Estimates, from a fitted model

Columns: ML-estimated formation energy [eV/atom]; ML-estimated highest optical mode frequency [cm⁻¹]; ML-estimated linear thermal expansion coefficient [10⁻⁶/K]; ML-estimated average atomic volume [Å³]; ML-estimated Debye temperature Θ_D [kelvin]
CuH$_8$SO$_8$ -1.15, 3511, 18.9, 8.8, 398
cobalt tin telluride (Co$_2$SnTe$_3$) -0.23, 229, 13.3, 22, 240
KS$_4$Br -0.57, 491, 36.1, 27, 175
Ti$_4$Mn$_7$Pd$_6$ intermetallic -0.42, 266, 13.8, 14.9, 310
titanium cobalt oxide (Ti$_3$Co$_2$O$_8$) -2.69, 742, 9.1, 10.8, 571
hafnium copper arsenide (HfCu$_2$As) -0.52, 239, 13.0, 14.9, 299
ytterbium thulium oxide (YbTmO$_3$) -3.88, 633, 8.1, 13.3, 400
Y3Sc5O12 -3.95, 690, 9.1, 12.4, 617